# ML estimates for possibly hypothetical materials

We ran ML-r2SCAN+U+rVV10 on triclinic Cu2 F8 Zn1 in P-1, No. 2 and found that its mean sound speed is 2.3 km/s.